| crystal | space group | functional | energy of the lowest plasmon mode [eV] |
|---|---|---|---|
| La5Mg3In5Cu3Ir3 | I4/mmm | ML-DFT (r2SCAN) | 12 |